# Values estimated by a neural network for possibly hypothetical materials (not simulated directly)

Task: estimate the ML-r2SCAN+rVV10 result for La6P5Se [Fmm2].
Answer: shear wave velocity 2.92 km s⁻¹

Q: What does ML-r2SCAN give for Ni8GeTe2 [C2/m]?
A: The shear wave velocity is 2.15 km s⁻¹.

Q: What does ML-r2SCAN+U give for Sr2MnB2O6 [C2/m]?
A: The shear wave velocity is 3.29 km s⁻¹.

Q: What does ML-r2SCAN+rVV10 give for Eu8(CN)(CN2)3I9 [P3m1]?
A: The shear wave velocity is 1.59 km s⁻¹.

Q: What does ML-r2SCAN give for Rh2CeSi2 [P4/nmm]?
A: The shear wave velocity is 2.83 km s⁻¹.

Q: What does ML-r2SCAN give for Sc5RuCo4 [P4/mmm]?
A: The shear wave velocity is 3.41 km s⁻¹.

Task: estimate the ML-r2SCAN result for CuSc2Ge [P2_1/m].
Answer: shear wave velocity 3.25 km s⁻¹

Task: estimate the ML-r2SCAN result for GaCaMo2N [P4/mmm].
Answer: shear wave velocity 3.43 km s⁻¹